Machine-learning estimates, not calculations

At the ML-predicted r2SCAN+rVV10 level, Pm-3m ThTe(110) on P-3m1 Ni2In3(0001) shows a work of separation of 1.7 J/m².
At the ML-predicted r2SCAN+rVV10 level, the tetragonal HfO2(101)/c-BN(110) interface shows a work of separation of 1.5 J/m².
According to ML-predicted r2SCAN+rVV10, the orthorhombic Ni2Ge(001)/rhombohedral ZnTiO3(10-14) interface (remark: this method failed a lab check: work of separation) has a work of separation of 1.6 J/m².
According to ML-predicted r2SCAN+rVV10, the L10 MnPt(101)/tetragonal BaTiO3(100) interface (remark: this method failed a lab check: work of separation) has a work of separation of 1.6 J/m².
According to ML-predicted r2SCAN+rVV10, the hexagonal GaN(11-20)/orthorhombic CsS(011) interface has a work of separation of 0.5 J/m².
At the ML-predicted r2SCAN+rVV10 level, the cubic HfRu(100)/orthorhombic FeAl6(001) interface shows a work of separation of 5.1 J/m².
At the ML-predicted r2SCAN+rVV10 level, the C40 TaGe2(10-11)/cubic PdCu3(100) interface shows a work of separation of 3.1 J/m².
At the ML-predicted r2SCAN+rVV10 level, the WC-type ZrTe(10-10)/orthorhombic CoGe2(201) interface shows a work of separation of 0.8 J/m².